MoFeCo14 (P4/mmm) by ML-r²SCAN => cohesive energy with spin-orbit coupling 4.61 eV/atom
BiB2O4F (P3_2) by ML-r²SCAN => cohesive energy with spin-orbit coupling 5.52 eV/atom
Sr3In2As4 (C2/c) by ML-r2SCAN+rVV10 => cohesive energy with spin-orbit coupling 3.58 eV/atom
LaRhIrSi2 (I-4m2) by ML-r²SCAN => cohesive energy with spin-orbit coupling 6.08 eV/atom
SnNbSe2 (P-6m2) by ML-r2SCAN+rVV10 => cohesive energy with spin-orbit coupling 4.52 eV/atom
Ba2Ta4Al3O3 (C2/c) by ML-r²SCAN => cohesive energy with spin-orbit coupling 5.86 eV/atom
K3YSb2Te3S3 (C2/m) by ML-r2SCAN+rVV10 => cohesive energy with spin-orbit coupling 3.54 eV/atom
Y2Au3Fe4Pt (I-42m) by ML-r²SCAN => cohesive energy with spin-orbit coupling 4.64 eV/atom
Cs2UCu5Br (I4mm) by ML-r2SCAN+rVV10 => cohesive energy with spin-orbit coupling 3.36 eV/atom
Zr6C3O2Ag (Pmm2) by ML-r²SCAN => cohesive energy with spin-orbit coupling 6.92 eV/atom
MgTa2AlPd (P4/mmm) by ML-r²SCAN => cohesive energy with spin-orbit coupling 5.13 eV/atom
Sc3AlCd4Ga2Au2 (P4/mmm) by ML-r²SCAN => cohesive energy with spin-orbit coupling 3.16 eV/atom
LiIrSn2 (Fm-3m) by ML-r²SCAN => cohesive energy with spin-orbit coupling 3.83 eV/atom
In2LaZr (P4/nmm) by ML-r²SCAN => cohesive energy with spin-orbit coupling 3.99 eV/atom
Sr2CoCuP2 (P-6m2) by ML-r²SCAN => cohesive energy with spin-orbit coupling 4.01 eV/atom
LaIrInGa4 (P4/mmm) by ML-r²SCAN => cohesive energy with spin-orbit coupling 3.93 eV/atom